The following values are all machine-learning estimates of the named functional's results, rather than calculations or measurements. Some random noise has been added.

With exchange and correlation described by surrogate HSE, the pairing energy (positive means attraction) for neutral pair from neutral constituents for Sc at an interstitial site next to Cl incorporated on the N sublattice (Sc_i–Cl_N) in hexagonal BN is 2.2 eV.
The short answer is that the surrogate HSE binding energy (positive if they attract) (between neutral defects) for tellurium-site bromine neighboring tellurium-site sulfur in cubic ZnTe (F-43m) is 0.3 eV.
For the E_b (positive means attraction) for neutral pair from neutral constituents of Nb on In's site next to interstitial Pt in bixbyite In2O3 (Ia-3), surrogate HSE yields about 0.68 eV.
Method: surrogate HSE; property: E_b (positive means attraction) for neutral pair from neutral constituents; structure: the V(O)-P(O) associate in beta-Ga₂O₃; value: 1.3 eV.
If you need the binding energy (positive if they attract) (between neutral defects) for Mn on Zn's site next to interstitial Ag in zinc-blende ZnSe (F-43m), surrogate HSE gives 1.09 eV.
The surrogate HSE prediction for the complex binding energy (neutral pair from neutral constituents, > 0 is attractive) of sulfur at an interstitial site adjacent to carbon at an interstitial site in 2H-tungsten diselenide is about 0.1 eV.
Note that the surrogate HSE binding energy E$_b$ for neutral defects (positive = bound) for Pd replacing B complexed with an As vacancy in cubic BAs (F$\bar{4}$3m, #216) is 4.09 eV.
The binding energy (positive if they attract) (between neutral defects) obtained with surrogate HSE for Co(Al)-Ti(i) in corundum (aluminum(III) oxide) is 3.6 eV.
For a system consisting of the vacancy–Ru complex (V(O)–Ruᵢ) in rutile tin dioxide, the surrogate HSE binding energy (positive if they attract) (between neutral defects) is about 2.3 eV.
The table lists the surrogate HSE binding energy (positive if they attract) (between neutral defects) for a sodium–antimony defect pair (Na_i–Sb_As) in CuAu-type InGaAs2 (an ordered alloy) as 0.3 eV.
The predicted binding energy (positive if they attract) (between neutral defects) for P on O's site next to interstitial Na in rutile TiO2 (P42/mnm), using surrogate HSE, is 1.4 eV.
What does surrogate HSE give for the pairing energy (neutral defects, isolated defects minus complex) of interstitial H next to interstitial Ta in wurtzite AlN (P63mc)? 1.98 eV.
Using surrogate HSE, we find that the pair binding energy for neutral pair from neutral constituents (isolated defects minus complex) for a Re-for-Mg substitution next to a H-for-O substitution (Re_Mg–H_O) in rock-salt MgO is 4.66 eV.
Note that the surrogate HSE complex binding energy for neutral defects (positive = bound) for the complex formed by a La-for-Ge substitution and a missing Ge atom in rutile GeO2 (#136) is 2.30 eV.
